Neural-network predictions for known or invented materials (not calculations):

Pt<sub>2</sub>IrRh [P4/nmm, #129] by ML-r2SCAN -> interband contribution to ε<sub>2</sub> at 5 eV 4.33
ZrF [Pnma, #62] by ML-r²SCAN+rVV10 -> interband contribution to ε<sub>2</sub> at 5 eV 4.07